Estimated by a model fitted to DFT

formula, case, theory, remark, +1/0 ionization level above the VBM [eV]
polar orthorhombic HfO2, La atom occupying a Hf site paired with a Cu interstitial, ML-predicted HSE06, shallow levels aren't counted, 2.45